Rough figures, taken from calculations and perturbed at random.

In this work, the energy barrier for migration along [0 1 0] for N migration by the interstitial mechanism in Al2O3 (C2/m, θ-phase, charge -1) at the approximate DFT (r2SCAN) level is 1.37 eV.
Property: 3D migration barrier; system: interstitial bromine (Br_{i}) diffusion in zinc-blende ZnS (1- charge state); approximate hybrid DFT (HSE06) value: 0.03 eV.
In this work, the 3D migration barrier for interstitial germanium (Ge_{i}) diffusion in bixbyite In2O3 (4+ charge state) (remark: r2SCAN's barrier changed by -0.67 eV from the smaller supercell to the larger, so it may not be converged in the cell's size) at the approximate hybrid DFT (HSE06) level is about 1.86 eV.
The approximate hybrid DFT (HSE06) value of the 3D migration barrier for diffusion of indium-site germanium via indium vacancies in InP (2- charge state) is about 2.74 eV.
